Predictions of a model fitted to DFT for known or invented materials:

We ran ML-HSE06 on VAl10Ta in P6_322, No. 182 and found that its predicted bandgap energy is 0.00 eV.
When AlBiTeAt in R-3m is calculated with ML-HSE06, the predicted bandgap energy is 0.77 eV.
We ran ML-HSE06 on NH4BeF3 in P21/c and found that its predicted bandgap energy is 9.42 eV.
We ran ML-HSE06 on Bi2SbP in I-42d, No. 122 and found that its predicted bandgap energy is 0.00 eV.
When Te3Pd2Rh3Au in P-62m, No. 189 is calculated with ML-HSE06, the predicted bandgap energy is 0.00 eV.
We ran ML-HSE06 on Bi3Ta3Tb2O16 in Pc, No. 7 (remark: 4f levels left out) and found that its predicted bandgap energy is 2.45 eV.
When Ba2Tm4Si3O12 in Pnma is calculated with ML-HSE06 (remark: 4f levels left out), the predicted bandgap energy is 3.16 eV.
We ran ML-HSE06 with spin-orbit coupling on ScAl3B3O12H3 in Cc, No. 9 and found that its predicted bandgap energy is 7.19 eV.
We ran ML-HSE06 on NiCaGe in R-3, No. 148 and found that its predicted bandgap energy is 0.00 eV.
When Ti2TeO6 in C2, No. 5 is calculated with ML-HSE06, the predicted bandgap energy is 2.99 eV.
When IrScPbO6 in P312, No. 149 is calculated with ML-HSE06, the predicted bandgap energy is 0.63 eV.
When Sr2YSnN3 in P63mc is calculated with ML-HSE06, the predicted bandgap energy is 1.38 eV.
We ran ML-HSE06 on Na4AsH in Pmmm, No. 47 and found that its predicted bandgap energy is 1.34 eV.
We ran ML-HSE06 on Bi2Au2KCs3 in Pm, No. 6 and found that its predicted bandgap energy is 1.38 eV.
We ran ML-HSE06 on PdMgSi in P2_1/c, No. 14 and found that its predicted bandgap energy is 0.00 eV.
When Ba2GaO3Br in P-3m1, No. 164 is calculated with ML-HSE06, the predicted bandgap energy is 4.33 eV.
When HfWCo2Si2 in P-4m2 is calculated with ML-HSE06, the predicted bandgap energy is 1.00 eV.
When AuGa5S8 in P-42m is calculated with ML-HSE06, the predicted bandgap energy is 1.89 eV.
When Sc3SeS2 in Immm, No. 71 is calculated with ML-HSE06, the predicted bandgap energy is 0.00 eV.
We ran ML-HSE06 on RhYCu3O6 in R-3c, No. 167 and found that its predicted bandgap energy is 2.22 eV.
We ran ML-G0W0 with spin-orbit coupling on Ga2Pb2S5 in Pbca, No. 61 and found that its predicted bandgap energy is 2.73 eV.
We ran ML-DD-RSH-CAM with spin-orbit coupling on Cu2B2O3I2 in P321, No. 150 and found that its predicted bandgap energy is 4.45 eV.
When Sr2ZnAs3Rh in Cmmm, No. 65 is calculated with ML-HSE06, the predicted bandgap energy is 0.00 eV.
We ran ML-HSE06 on TaTlOBr2Cl2 in R3, No. 146 and found that its predicted bandgap energy is 2.99 eV.
When MnCs2Cl5 in P4/mmm, No. 123 is calculated with ML-GW (G0W0 from r2SCAN), the predicted bandgap energy is 3.34 eV.
When TaMnTe4 in P2/m, No. 10 is calculated with ML-HSE06, the predicted bandgap energy is 0.00 eV.
When U3MgNa4N8 in R-3m, No. 166 is calculated with ML-HSE06, the predicted bandgap energy is 2.55 eV.
When BeRbCl3 in C2/m, No. 12 is calculated with ML-HSE06, the predicted bandgap energy is 7.25 eV.
When Li4TeS2 in P1, No. 1 is calculated with ML-GW (G0W0 from r2SCAN), the predicted bandgap energy is 2.95 eV.
When Ag2GaBSe4 in I-4 is calculated with ML-HSE06, the predicted bandgap energy is 1.94 eV.
When PtBi2O4 in Cmce, No. 64 is calculated with ML-HSEsol, the predicted bandgap energy is 0.57 eV.
When chromium germanium telluride in R-3, No. 148 is calculated with ML-GW (G0W0 from r2SCAN), the predicted bandgap energy is 0.90 eV.